A fitted model's guesses for real and hypothetical materials (not simulated directly).

Sc4AgSnGa2 in #166 was studied in ML-r²SCAN, where its resistivity × MFP along the best axis equals 20.6 ×10⁻¹⁶ Ω m².

Within ML-r²SCAN, Ti4Fe6Co3Si8Sn3 in #140 is found to have a resistivity × MFP along the best axis of 23.5 ×10⁻¹⁶ Ω m².

CaAuSb in #47 was studied in ML-r²SCAN, where its resistivity × MFP along the best axis equals 117 ×10⁻¹⁶ Ω m².

Within ML-r²SCAN, LaCu2Sn2 in #11 is found to have a resistivity × MFP along the best axis of 15.2 ×10⁻¹⁶ Ω m².